Rough figures, taken from calculations and perturbed at random

HZO in #7, complex formed by gallium substituting for hafnium and gallium substituting for hafnium (Ga$_\text{Hf}$–Ga$_\text{Hf}$), chemically ordered alloy by approximate HSE06 (remark: the host may rearrange around Ga_Hf–Ga_Hf(0)) -> binding energy (positive if they attract) (Ga_Hf(0) + Ga_Hf(0) → Ga_Hf–Ga_Hf(0)) 1.73 eV
disilicon dinitride oxide in #36, S$_\text{i}$ diffusion, orthorhombic, neutral by approximate r2SCAN -> migration barrier (along [0 0 1]) 0.64 eV
alpha-Al2O3 in R-3c, F on O's site next to a vacancy of Al by approximate HSE06 (remark: F_O–v_Al(+3) can rearrange into a lower defect; the host may rearrange around F_O–v_Al(+3); the host may rearrange around F_O–v_Al(+2)) -> transition level above valence band (+3/+2) -0.34 eV
ZnTe in F-43m, Al on Zn's site next to Cl on Te's site by approximate HSE06 (remark: Al_Zn–Cl_Te can rearrange into a lower defect) -> binding energy (positive if they attract) (Al_Zn(+1) + Cl_Te(+1) → Al_Zn–Cl_Te(+2)) -0.24 eV
monoclinic gallium oxide, complex formed by fluorine substituting for oxygen and lithium substituting for gallium (F$_\text{O}$–Li$_\text{Ga}$) by approximate HSE06 -> binding energy (positive if they attract) (F_O(+1) + Li_Ga(-2) → F_O–Li_Ga(-1)) 1.86 eV
monoclinic hafnium oxide, complex formed by tungsten substituting for hafnium and zirconium substituting for hafnium (W$_\text{Hf}$–Zr$_\text{Hf}$) by approximate HSE06 -> transition level above valence band (+1/0) 3.77 eV
monoclinic zirconia in #14, complex formed by hafnium substituting for zirconium and niobium substituting for zirconium (Hf$_\text{Zr}$–Nb$_\text{Zr}$) by approximate HSE06 -> binding energy (positive if they attract) (between neutral defects) -0.18 eV
BN in F-43m, S on N's site next to interstitial H by approximate HSE06 (remark: S_N–H_i(+2) is lower with its parts further apart) -> binding energy (positive if they attract) (S_N(+1) + H_i(+1) → S_N–H_i(+2)) -0.94 eV